Read every value below as a machine-learned estimate of what the stated method would give, not as a calculation or measurement. Some random noise has been added.

The ML-r²SCAN functional places the segregation energy (negative when the best interface site is more stable than a site inside the semiconductor) for Se substituting for Ge at the plane of contact between Rh (fcc) and Ge(110) (remark: an idealized interface) at about -2.05 eV.
What does ML-r²SCAN give for the segregation energy of an interface between C$_{49}$-TiSi$_2$ and Ge(110) containing the Ti_i defect (remark: an idealized interface)? about -2.69 eV.
Going by ML-r²SCAN, the dopant segregation energy (positive if the dopant prefers the semiconductor interior to every interface site) for Se on a host lattice site at the interface that Ge(100) forms with Ir (fcc) (remark: an idealized interface) should be -2.0 eV.
For the In_Si substitutional defect at the Si(111) face beneath a layer of HfRh (remark: an idealized interface), we find the ML-r²SCAN dopant segregation energy to be about -1.3 eV.
